Q: What does an ML model of a dielectric-dependent hybrid + SOC give for the β-(AlxGa1−x)2O3 (x = 0.375)/β-Al0.5In0.25Ga1.25O3 heterojunction, (010) orientation, at the in-plane lattice constant of β-Al1.25Ga0.75O3 (remark: this method failed a lab check)?
A: The conduction band discontinuity ΔEc (positive if higher in β-Al0.5In0.25Ga1.25O3) is -0.65 eV.

Task: estimate the ML model of a dielectric-dependent hybrid + SOC result for the BiAlxY1−xO3 (x = 0.25)/PbHfxTi1−xO3 (x = 0.5) heterojunction, (001) orientation, at the in-plane lattice constant of KTaO3 (remark: this method failed a lab check).
Answer: conduction band discontinuity ΔEc (positive if higher in PbHf0.5Ti0.5O3) -0.47 eV

Q: What does an ML model of a dielectric-dependent hybrid + SOC give for NaTaO3/PbZrO3 on NdGaO3(001) (remark: this method failed a lab check)?
A: The conduction band discontinuity ΔEc (positive if higher in PbZrO3) is -0.01 eV.

Q: What does an ML model of a dielectric-dependent hybrid + SOC give for the β-Al0.25In0.5Ga1.25O3/β-AlGaO3 heterojunction, (001) orientation, at the in-plane lattice constant of β-Al1.25In0.5Ga0.25O3 (remark: this method failed a lab check)?
A: The conduction band discontinuity ΔEc (positive if higher in β-AlGaO3) is 1.03 eV.

Task: estimate the ML model of a dielectric-dependent hybrid + SOC result for the AgTaO3/PbTiO3 heterojunction, (001) orientation, at the in-plane lattice constant of La0.5Bi0.5ScO3 (remark: this method failed a lab check).
Answer: conduction band discontinuity ΔEc (positive if higher in PbTiO3) -0.35 eV

Q: What does an ML model of a dielectric-dependent hybrid + SOC give for the KNbO3/LaAlxSc1−xO3 (x = 0.25) heterojunction, (001) orientation, at the in-plane lattice constant of Ca0.5Pb0.5Zr0.5Ge0.5O3 (remark: this method failed a lab check)?
A: The conduction band discontinuity ΔEc (positive if higher in LaAl0.25Sc0.75O3) is 3.37 eV.

Q: What does an ML model of a dielectric-dependent hybrid + SOC give for the NaSbO3/SrxPb1−xTiO3 (x = 0.5) heterojunction, (001) orientation, at the in-plane lattice constant of BiGa0.75Sc0.25O3 (remark: this method failed a lab check)?
A: The conduction band discontinuity ΔEc (positive if higher in Sr0.5Pb0.5TiO3) is 1.07 eV.

Task: estimate the ML model of a dielectric-dependent hybrid + SOC result for β-Al0.5In0.25Ga1.25O3/β-Al1.5Ga0.5O3 on β-Al1.5In0.25Ga0.25O3(−201) (remark: this method failed a lab check).
Answer: conduction band discontinuity ΔEc (positive if higher in β-Al1.5Ga0.5O3) 0.99 eV

Q: What does an ML model of a dielectric-dependent hybrid + SOC give for the NaSbO3/LaLuO3 heterojunction, (001) orientation, at the in-plane lattice constant of CaHfO3 (remark: this method failed a lab check)?
A: The conduction band discontinuity ΔEc (positive if higher in LaLuO3) is 3.95 eV.

Q: What does an ML model of a dielectric-dependent hybrid + SOC give for the β-ScGaO3/β-Ga2O3 heterojunction, (010) orientation, at the in-plane lattice constant of β-Ga2O3 (remark: this method failed a lab check)?
A: The conduction band discontinuity ΔEc (positive if higher in β-Ga2O3) is -1.18 eV.

Q: What does an ML model of a dielectric-dependent hybrid + SOC give for the β-(AlxGa1−x)2O3 (x = 0.125)/β-AlxIn1−xGaO3 (x = 0.5) heterojunction, (010) orientation, at the in-plane lattice constant of β-Al0.5Ga1.5O3 (remark: this method failed a lab check)?
A: The conduction band discontinuity ΔEc (positive if higher in β-Al0.5In0.5GaO3) is -0.42 eV.

Q: What does an ML model of a dielectric-dependent hybrid + SOC give for the SrZrxGe1−xO3 (x = 0.75)/PbTiO3 heterojunction, (001) orientation, at the in-plane lattice constant of SrTiO3 (remark: this method failed a lab check)?
A: The conduction band discontinuity ΔEc (positive if higher in PbTiO3) is -2.26 eV.

Task: estimate the ML model of a dielectric-dependent hybrid + SOC result for the KxAg1−xTaO3 (x = 0.5)/BaxPb1−xTiO3 (x = 0.5) heterojunction, (001) orientation, at the in-plane lattice constant of SrTiO3 (remark: this method failed a lab check).
Answer: conduction band discontinuity ΔEc (positive if higher in Ba0.5Pb0.5TiO3) -0.27 eV

Task: estimate the ML model of a dielectric-dependent hybrid + SOC result for the YxBi1−xScO3 (x = 0.5)/SrZrO3 heterojunction, (001) orientation, at the in-plane lattice constant of Sr0.5Ca0.5HfO3 (remark: this method failed a lab check).
Answer: conduction band discontinuity ΔEc (positive if higher in SrZrO3) 0.48 eV

Q: What does an ML model of a dielectric-dependent hybrid + SOC give for the CaZrO3/BaxSr1−xTiO3 (x = 0.5) heterojunction, (001) orientation, at the in-plane lattice constant of BaSn0.25Ti0.75O3 (remark: this method failed a lab check)?
A: The conduction band discontinuity ΔEc (positive if higher in Ba0.5Sr0.5TiO3) is -2.10 eV.

Task: estimate the ML model of a dielectric-dependent hybrid + SOC result for the β-AlGaO3/β-(AlxGa1−x)2O3 (x = 0.375) heterojunction, (−201) orientation, at the in-plane lattice constant of β-Al1.25In0.5Ga0.25O3 (remark: this method failed a lab check).
Answer: conduction band discontinuity ΔEc (positive if higher in β-Al0.75Ga1.25O3) -0.24 eV

Q: What does an ML model of a dielectric-dependent hybrid + SOC give for KSbS3/SrHfO3 on AgSbO3(001) (remark: this method failed a lab check)?
A: The conduction band discontinuity ΔEc (positive if higher in SrHfO3) is 2.81 eV.

Task: estimate the ML model of a dielectric-dependent hybrid + SOC result for the PbHfxTi1−xO3 (x = 0.25)/PbGeS3 heterojunction, (001) orientation, at the in-plane lattice constant of BaSnO3 (remark: this method failed a lab check).
Answer: conduction band discontinuity ΔEc (positive if higher in PbGeS3) -0.42 eV

Task: estimate the ML model of a dielectric-dependent hybrid + SOC result for the KTaxSb1−xO3 (x = 0.5)/KNbO3 heterojunction, (001) orientation, at the in-plane lattice constant of KNbO3 (remark: this method failed a lab check).
Answer: conduction band discontinuity ΔEc (positive if higher in KNbO3) -1.60 eV

Q: What does an ML model of a dielectric-dependent hybrid + SOC give for the PbZrxTi1−xO3 (x = 0.75)/SrSnO3 heterojunction, (001) orientation, at the in-plane lattice constant of GaYO3 (remark: this method failed a lab check)?
A: The conduction band discontinuity ΔEc (positive if higher in SrSnO3) is 0.06 eV.

Task: estimate the ML model of a dielectric-dependent hybrid + SOC result for the β-(AlxIn1−x)2O3 (x = 0.75)/β-Ga2O3 heterojunction, (001) orientation, at the in-plane lattice constant of β-Al1.5In0.25Ga0.25O3 (remark: this method failed a lab check).
Answer: conduction band discontinuity ΔEc (positive if higher in β-Ga2O3) -0.77 eV

Task: estimate the ML model of a dielectric-dependent hybrid + SOC result for the β-AlxIn1−xGaO3 (x = 0.5)/β-Al0.5In0.25Ga1.25O3 heterojunction, (001) orientation, at the in-plane lattice constant of β-Ga2O3 (remark: this method failed a lab check).
Answer: conduction band discontinuity ΔEc (positive if higher in β-Al0.5In0.25Ga1.25O3) 0.23 eV

Q: What does an ML model of a dielectric-dependent hybrid + SOC give for the BaxSr1−xTiO3 (x = 0.5)/SrSnO3 heterojunction, (001) orientation, at the in-plane lattice constant of GdScO3 (remark: this method failed a lab check)?
A: The conduction band discontinuity ΔEc (positive if higher in SrSnO3) is 0.23 eV.

Q: What does an ML model of a dielectric-dependent hybrid + SOC give for the KxAg1−xNbO3 (x = 0.5)/BaTiO3 heterojunction, (001) orientation, at the in-plane lattice constant of BaTiO3 (remark: this method failed a lab check)?
A: The conduction band discontinuity ΔEc (positive if higher in BaTiO3) is 0.38 eV.